Surrogate-model predictions

## P4/mmm TiAlN2 (001) [rock salt (100)] on top of P4/nmm BaZrN2 (001)
surrogate r2SCAN+rVV10 results
remark: this method failed a lab check: work of separation
work of separation: 1.6 J/m²

## Pm-3m Pd3Sn (100) on top of Fm-3m calcium (100)
surrogate r2SCAN+rVV10 results
work of separation: 3.02 J/m²

## Cmcm CaAg (010) on top of Pm-3m Pd3Sn (100)
surrogate r2SCAN+rVV10 results
work of separation: 2.7 J/m²

## Im-3m sodium (110) on top of Fm-3m sodium fluoride (100)
surrogate r2SCAN+rVV10 results
remark: this method failed a lab check: work of separation
work of separation: 0.2 J/m²

## P6_222 niobium disilicide (10-10) on top of Fm-3m platinum (111)
surrogate r2SCAN+rVV10 results
work of separation: 4.54 J/m²

## P42/mnm MoO2(100) on Pm-3m SrTiO3(110)
surrogate r2SCAN+rVV10 results
remark: this method failed a lab check: work of separation
work of separation: 1.35 J/m²

## P6_3mc cadmium selenide (0001)A on top of F-43m indium phosphide (111)B
surrogate r2SCAN+rVV10 results
work of separation: 1.93 J/m²

## P-3m1 magnesium chloride (0001) on top of Fm-3m magnesium sulfide (100)
surrogate r2SCAN+rVV10 results
work of separation: 0.21 J/m²